Estimates for ideal, clean interfaces

At the surrogate r²SCAN+rVV10 level, cubic Au(100) grown on cubic Li(110) shows an ideal work of separation (W_sep) of 3.02 J m⁻². According to surrogate r²SCAN+rVV10, F-43m ZnS(100) on P-3m1 AgScSe2(10-14) has an ideal work of separation (W_sep) of 0.9 J m⁻². At the surrogate r²SCAN+rVV10 level, monoclinic InGa₃N₄(010) [wurtzite (11-20)] grown on hexagonal MgMoN₂(101̄0) shows an ideal work of separation (W_sep) of 1.5 J m⁻². According to surrogate r²SCAN+rVV10, Pm-3m PaIr3(110) on Pmmn TaNi3(010) has an ideal work of separation (W_sep) of 5.01 J m⁻². At the surrogate r²SCAN+rVV10 level, the tugarinovite-structured WO₂(111)/Y(0001) interface (remark: this method has passed no lab check, and failed one on pairs that react) shows a separation work of 2.78 J m⁻². According to surrogate r²SCAN+rVV10, tetragonal FePt(001) grown on hexagonal Ti₂AlC(0001) has an ideal work of separation (W_sep) of 5.17 J m⁻². At the surrogate r²SCAN+rVV10 level, tetragonal Hf₅Te₄(100) grown on cubic Ag(111) shows an ideal work of separation (W_sep) of 0.86 J m⁻². At the surrogate r²SCAN+rVV10 level, cubic ScPt₃(111) grown on cubic PaIr₃(100) shows an ideal work of separation (W_sep) of 4.15 J m⁻². According to surrogate r²SCAN+rVV10, cubic Cu(111) grown on cubic PaN(111) has an ideal work of separation (W_sep) of 3.48 J m⁻².